Crystal, Space group, Method, Elastic shear modulus [GPa]
Na2MgHfS4, P2/m, ML-DFT (r2SCAN), 35.9